compound, symmetry, theory, remark, result
amorphous As41Al35Y24 oxynitride with 19% N, -, ML-DFT-r2SCAN, a learned potential made the glass, predicted E_gap (incl. tail states) 3.1 eV
Gd2RhIr(111) slab, "Fm-3m, #225", ML-DFT-r2SCAN, -, E_vac − E_F 3.1 eV
In0.0625Al0.9375As0.3125Sb0.6875/In0.6875Al0.3125As0.75Sb0.25 on InP(110), -, ML-HSE06+SOC, this method failed a lab check, CBO (In0.6875Al0.3125As0.75Sb0.25 − In0.0625Al0.9375As0.3125Sb0.6875) -0.4 eV
La2BN3, "Cmcm, #63", ML-evGW0, -, predicted E_gap 1.7 eV